Machine-learning estimates, not calculations

At the ML-estimated hybrid DFT (HSE06) level, a germanium dopant on a molybdenum site next to a selenium dopant on a sulfur site in molybdenite (MoS2) (space group P63/mmc, no. 194) (remark: shallow levels aren't counted) shows a (2-/-) thermodynamic transition level above the valence band edge of 0.8 eV.